Properties predicted by machine learning for materials that may not exist (not simulated directly)

When Fm-3m HgF2(111) on P4/nmm TmOI(001) is calculated with ML-r2SCAN+rVV10 with HSE06 band edges (remark: 4f levels left out), the valence offset (film less substrate) is -1.78 eV.